## BiCa8Mo15O32 in #12
ML-HSE06 results
index of refraction: 2.2